Predictions of a model fitted to DFT (not first-principles results)

RbGaPH (space group P3m1); ML-DFT (r2SCAN); conduction-band effective mass: 0.198 m₀